Surrogate-model predictions

Crystal	Symmetry	Case	Functional	Remark	Result
4H-SiC	-	As-on-Si substitution paired with As at a site normally held by C at nearest-neighbour distance	ML-HSE06	shallow levels aren't counted	+2/+1 ionization level above the VBM 2.62 eV
monoclinic HfO2	P21/c	single Co interstitial with an interstitial Be atom as its nearest neighbour	ML-estimated HSE06	-	binding energy when E_F lies at the conduction band's bottom 0.4 eV
diamond cubic Si	Fd-3m	Ta substituting for Si next to a single O interstitial	ML-HSE06	-	charge-conserving binding energy for Ta_Si(+1) + O_i(0) → Ta_Si–O_i(+1) 0.4 eV
wurtzite GaN	-	substitutional Ni on the Ga sublattice next to a vacancy on the Ga site	ML-estimated HSE06	-	charge-conserving binding energy for Ni_Ga(-1) + v_Ga(0) → Ni_Ga–v_Ga(-1) 0.34 eV